Formula	Symmetry	Functional	Remark	Result
C2H15MgNO11S	P-1	ML-r2SCAN+rVV10	-	ΔHf -1.13 eV/atom
NbP(103) (I41md)/GaP(110) (F-43m)	-	ML-r2SCAN+rVV10 with HSE06 band edges	this method failed a lab check	electron barrier height 1.16 eV
V4CrFe3O16	P2/m	ML-r2SCAN+U	without LO-TO splitting	top zone-centre optical mode 976 1/cm
NiLa2SrTe5	Cm	ML-DFT-r2SCAN	-	hole effective mass 0.67 m_e